Estimated by a model fitted to DFT

surrogate r2SCAN+rVV10 gives HfSe2(0001) on top of Rb2TeCl6(111) a W_sep of 0.23 J/m^2.

surrogate r2SCAN+rVV10 predicts that P21/c MoO2(010) on P3121 GeO2(10-10) (remark: this method failed a lab check: work of separation) has a W_sep of 2.04 J/m^2.

surrogate r2SCAN+rVV10 predicts that MgB2(0001) on top of TiC(100) has a W_sep of 3.77 J/m^2.

surrogate r2SCAN+rVV10 predicts that Ce(111) in contact with anatase-type TiO2(001) (remark: this method failed a lab check: a work of adhesion's change between two substrates) has a W_sep of 2.38 J/m^2.

surrogate r2SCAN+rVV10 predicts that PdSi(111) on top of Dy(0001) has a W_sep of 3.35 J/m^2.

surrogate r2SCAN+rVV10 predicts that Nb5Te4(110) on top of K(100) has a W_sep of 0.54 J/m^2.

surrogate r2SCAN+rVV10 predicts that Ti6O(0001) on top of Bi2GeTe4(0001) (remark: this method failed a lab check: work of separation) has a W_sep of 1.88 J/m^2.

surrogate r2SCAN+rVV10 predicts that RbF(100) on top of RbLaS2(10-14) has a W_sep of 0.42 J/m^2.

surrogate r2SCAN+rVV10 gives AuSn(10-10) on top of CaF2(111) (remark: this method failed a lab check: work of separation) a W_sep of 0.26 J/m^2.

surrogate r2SCAN+rVV10 gives IrO2(110) on top of SrGa4(112) a W_sep of 2.97 J/m^2.

surrogate r2SCAN+rVV10 predicts that K2PdCl6(111) on top of SrF2(111) has a W_sep of 0.42 J/m^2.

surrogate r2SCAN+rVV10 predicts that ZrSe3(001) on top of BaSiN2(010) has a W_sep of 0.64 J/m^2.

surrogate r2SCAN+rVV10 predicts that Y3Ge5(001) on top of Cu3Sn(001) has a W_sep of 1.74 J/m^2.

surrogate r2SCAN+rVV10 predicts that Ti3AlC(100) on top of tetragonal GeO2(100) (remark: this method failed a lab check: work of separation) has a W_sep of 3.86 J/m^2.

surrogate r2SCAN+rVV10 predicts that NaScO2(0001) on top of ScN(100) has a W_sep of 0.54 J/m^2.

surrogate r2SCAN+rVV10 gives I4/mcm Fe2B(001) on Im-3m Li(110) a W_sep of 2.6 J/m^2.

surrogate r2SCAN+rVV10 gives I41/amd Mo2N(101) on P63/mmc CuAlO2(11-20) (remark: this method failed a lab check: work of separation) a W_sep of 2.17 J/m^2.

surrogate r2SCAN+rVV10 predicts that Zr(0001) in contact with PbO(001) (remark: this method failed a lab check: a work of adhesion's change between two substrates) has a W_sep of 0.94 J/m^2.

surrogate r2SCAN+rVV10 predicts that Zr(0001) in contact with Bi2O3(−101) (remark: this method failed a lab check: a work of adhesion's change between two substrates) has a W_sep of 4.05 J/m^2.

surrogate r2SCAN+rVV10 gives MnIr(110) on top of Ag(110) a W_sep of 2.9 J/m^2.

surrogate r2SCAN+rVV10 gives HfSi2(010) on top of NbGa3(101) a W_sep of 3.08 J/m^2.

surrogate r2SCAN+rVV10 gives NbGa3(001) on top of Sr(0001) a W_sep of 1.9 J/m^2.

surrogate r2SCAN+rVV10 predicts that CoAl(110) on top of V2AlC(0001) has a W_sep of 4.99 J/m^2.

surrogate r2SCAN+rVV10 gives Cu3Al(100) on top of Ti3AlC(111) a W_sep of 3.57 J/m^2.